Q: What does ML-DFT (r2SCAN) give for amorphous Ti72Zr28 oxide (remark: a learned potential made the glass)?
A: The static dielectric constant is 29.2.

Q: What does ML-hybrid DFT (HSE06) give for monoclinic OsTiSrO$_{6}$ in No. 5 (remark: without LO-TO splitting)?
A: The highest Γ-point phonon frequency is 785 cm-1.

Task: estimate the ML-DFT (r2SCAN) result for glassy Al2O3–ZrO2–La2O3–P2O5 (26.8 mol% Al2O3, 42.5 mol% ZrO2, 18.9 mol% La2O3, 11.8 mol% P2O5) (remark: a learned potential made the glass).
Answer: static dielectric constant 15.0

Task: estimate the ML-DFT (r2SCAN) result for tetragonal RuFeY$_{2}$ in No. 139.
Answer: estimated bandgap 0.00 eV